Estimates, from a fitted model

# ML-estimated volume per atom [Å³/atom]; ML-estimated nanoindentation hardness [HV]; ML-estimated formation enthalpy [eV/atom]; ML-estimated Young's modulus [GPa]
Re9H3Sr2FO6, 13.0, 800, -1.13, 170
SnW6I14 (Pn-3, no. 201), 36, 140, -0.29, 21.6
K2ZrBrF5, 18.8, 180, -3.36, 39.0
H9WCl2O7, 11.3, 78, -1.10, 21.2
Ti3Cr2Fe3O12, 10.6, 1000, -2.52, 172
KRhS3Cl4O6, 20, 190, -1.16, 23.2
ZnV2Cu3(HS5)2, 18.4, 290, -0.58, 49.5
SrGa2P2, 22, 575, -0.82, 109
Li2Cl, 17.7, 55, -1.43, 30.8
ZnH10F4S2Cl2, 12.9, 73, -1.02, 14.7
Cs0.64K0.16Fe1.6OS, 21, 290, -1.27, 51
Cmcm AlSiMo, 14.2, 900, -0.44, 297
HTi2Ge4 (Pnma, no. 62), 14.5, 585, -0.39, 185
As2Li2NdSe7 (P2_1/c, no. 14), 25, 150, -0.86, 36.5
SbPbSe2F, 24, 90, -0.93, 43.4
Ca3OsO7, 12.7, 700, -2.41, 132
SrMnVF6, 14.3, 340, -3.37, 69
MoB1.9P0.1, 9.0, 2200, -0.45, 474
Sr3CaSnN6, 16.3, 562, -0.73, 117
K3Si3SnO9F, 14.7, 420, -2.79, 87
GeTi5H12AlBr3, 11.9, 350, -0.59, 69
Er16Ni3H20O18, 10.6, 693, -2.25, 161
Er21Te8Pd7, 26, 340, -1.06, 80
KCo9MnP7O28, 11.7, 700, -2.13, 114